Properties predicted by machine learning for known or invented materials (not first-principles results):

According to ML-r²SCAN with HSE06 band edges, a Li substitutional on Zn (Li(Zn)) in zinc metagermanate (ZnGeO₃) (R3c, No. 161) (at the allowed chemical potentials that minimize its formation energy) (remark: further charges may be stable) has a formation energy with Fermi level in mid gap of 0.63 eV.
At the ML-r²SCAN with HSE06 band edges level, N on P's site in BaCuSi2P3 (P21/m) (in the growth that favours it most) (remark: further charges may be stable) shows a formation energy with Fermi level in mid gap of 1.86 eV.
At the ML model of the study of a defect (r²SCAN, against HSE06's band edges, with one trapped carrier's self-interaction removed) level, a N substitutional on O (N(O)) in O4 Sb1 Y1 (P4₂/mbc, No. 135) (remark: further charges may be stable) shows a defect's formation energy in mid-gap, under the growth that favours it of 3.56 eV.
According to ML-r²SCAN with HSE06 band edges, an As antisite on the Cd site (As(Cd)) in cadmium germanium diarsenide (CdGeAs₂) (I4̄2d, No. 122) (at the allowed chemical potentials that minimize its formation energy) (remark: further charges may be stable) has a formation energy with Fermi level in mid gap of 1.44 eV.
According to an ML model of the study of a defect (r²SCAN, against HSE06's band edges), a Pd substitutional on Hf (Pd(Hf)) in Cd1 Hf2 O6 Sr1 (Cmcm, No. 63) (remark: further charges may be stable) has a defect's formation energy in mid-gap, under the growth that favours it of 1.20 eV.
At the ML-r²SCAN+rVV10 with HSE06 band edges level, a F substitutional on Se (F(Se)) in Sc1 Se3 Si1 (R3̄, No. 148) (at the allowed chemical potentials that minimize its formation energy) (remark: further charges may be stable) shows a formation energy with Fermi level in mid gap of 1.27 eV.
At the ML-r²SCAN with HSE06 band edges level, the H interstitial (Hᵢ) in Gd1 N1 O1 Zn1 (Pca2₁, No. 29) (at the allowed chemical potentials that minimize its formation energy) (remark: further charges may be stable) shows a formation energy with Fermi level in mid gap of 0.66 eV.
According to ML-r²SCAN with HSE06 band edges, Sn on O's site in Ca4P6O19 (P-1) (in the growth that favours it most) (remark: further charges may be stable) has a formation energy with Fermi level in mid gap of 3.49 eV.